Crystal; Symmetry; System; Theory; Formation energy [eV]
BaYNiO4; #2; neutral oxygen-site vacancy, under oxygen-rich conditions; ML-r2SCAN+U+rVV10; 1.63
Ir2In3; #164; neutral indium-site vacancy, under indium-rich conditions; ML-r²SCAN; 2.08